CrNb4Ba2O8 [#129] was studied in ML-HSE06, where its predicted band gap Eg equals 0.00 eV. Within ML-r²SCAN+rVV10 with HSE06 band edges, orthorhombic YCuS2(100) covered by C49 ZrSi2(001) (remark: this method failed a lab check) is found to have an electron injection barrier of 0.89 eV. post-perovskite CaPtO3(011) on top of zinc-blende ZnTe(100), coincidence cell 2 was studied in ML-r²SCAN+rVV10 (remark: this method failed a lab check), where its work per unit area to separate the interface into two free surfaces equals 1.37 J/m^2. Within ML-r²SCAN+rVV10, Ti(0001) on a C-terminated W2C(110) (ζ-Fe2N type) substrate (remark: this method failed a lab check) is found to have a reversible work per unit area to separate the interface into two free surfaces of 5.10 J/m^2. Within an ML model of a dielectric-dependent hybrid + SOC, KSbO3/NaTa0.5Sb0.5O3, (001) orientation, at the in-plane lattice constant of NaTaO3 (remark: this method failed a lab check) is found to have an Ev(KSbO3) - Ev(NaTa0.5Sb0.5O3) of 0.27 eV. Within an ML model of a dielectric-dependent hybrid + SOC, β-Al0.25In0.25Ga1.5O3/β-Al0.75In0.5Ga0.75O3 on β-Al0.75In0.25GaO3(010) (remark: this method failed a lab check) is found to have an Ev(β-Al0.25In0.25Ga1.5O3) - Ev(β-Al0.75In0.5Ga0.75O3) of -0.03 eV. An interstitial hydrogen atom in RhF3 [#167] was studied in ML-HSE06 (remark: further charges may be stable), where its transition level ε(+/0) measured from the VBM equals 2.14 eV. Within ML-HSE06 + SOC, In0.25Ga0.75As0.625Sb0.375/In0.625Ga0.375As, (001) orientation, at the in-plane lattice constant of In0.125Al0.875Sb (remark: this method failed a lab check) is found to have an Ec(In0.625Ga0.375As) - Ec(In0.25Ga0.75As0.625Sb0.375) of -0.21 eV. Within ML-r2SCAN, Au2BaO4 [#88] is found to have an average linear thermal expansion coefficient at 300 K of 8.0 ×10⁻⁶ K⁻¹. Ag13Co3 [#38] was studied in ML-r²SCAN+rVV10, where its bulk modulus equals 120 GPa. CoSi in contact with α-Ga2O3(0001) was studied in ML-r²SCAN with HSE06 band edges (remark: this method failed a lab check), where its electron injection barrier equals 0.53 eV. ZrFe2P12 [C2/c] was studied in ML-HSE06, where its predicted band gap Eg equals 0.68 eV.